Surrogate-model predictions

Q: What does ML-HSE06 give for Si_Se–P_Se in ZnSe (zinc selenide)?
A: The binding energy of the complex (P_Se^{+} + Si_Se^{0} ⇌ (P_Se-Si_Se)^{+}, energy released on pairing) is 1.45 eV.

Task: estimate the ML-predicted HSE06 result for Zn_Ga–F_As in CuAu-type In0.5Ga0.5As (ordered alloy structure).
Answer: binding energy of the complex (F_As^{2+} + Zn_Ga^{-} ⇌ (F_As-Zn_Ga)^{+}, energy released on pairing) 1.06 eV

Task: estimate the estimated HSE06 result for In on Ga's site next to Nb on Ga's site in zinc-blende GaAs in F-43m.
Answer: binding energy of the complex (In_Ga^{0} + Nb_Ga^{2+} ⇌ (In_Ga-Nb_Ga)^{2+}, energy released on pairing) 0 eV

Q: What does surrogate HSE06 give for Mn_i–As_Si in Si (silicon)?
A: The binding energy of the complex (Fermi energy at the conduction band edge, energy released on pairing) is 0.36 eV.

Task: estimate the estimated HSE06 result for Nb on Al's site next to Sn on Al's site in wurtzite AlN in P63mc.
Answer: binding energy of the complex (Nb_Al^{0} + Sn_Al^{-} ⇌ (Nb_Al-Sn_Al)^{-}, energy released on pairing) 0.98 eV

Q: What does ML-estimated HSE06 give for Br on N's site next to interstitial Na in wurtzite GaN in P63mc?
A: The binding energy of the complex (neutral defects, energy released on pairing) is 0.18 eV.

Q: What does ML-predicted HSE06 give for Zn_Y–Si_Y in bixbyite yttrium oxide?
A: The binding energy of the complex (Fermi energy at the conduction band edge, energy released on pairing) is 0.03 eV.

Task: estimate the estimated HSE06 result for interstitial Co next to interstitial Co in monoclinic HfO2 in P21/c.
Answer: binding energy of the complex (Co_i^{2+} + Co_i^{2+} ⇌ (Co_i-Co_i)^{4+}, energy released on pairing) -0.71 eV

Q: What does estimated HSE06 give for Si_La–Li_La in hexagonal lanthanum oxide?
A: The binding energy of the complex (Li_La^{0} + Si_La^{+} ⇌ (Li_La-Si_La)^{+}, energy released on pairing) is 0.62 eV.

Q: What does estimated HSE06 give for I_P–Hf_In in InP (indium phosphide)?
A: The binding energy of the complex (Hf_In^{+} + I_P^{2+} ⇌ (Hf_In-I_P)^{3+}, energy released on pairing) is -0.7 eV.

Task: estimate the ML-estimated HSE06 result for Zr_Ga–Ba_Ga in beta-gallium oxide in C2/m, #12.
Answer: binding energy of the complex (Fermi energy at the conduction band edge, energy released on pairing) 0.53 eV

Q: What does surrogate HSE06 give for S_O–C_Si in hafnon (hafnium silicate)?
A: The binding energy of the complex (C_Si^{0} + S_O^{2+} ⇌ (C_Si-S_O)^{2+}, energy released on pairing) is 2.74 eV.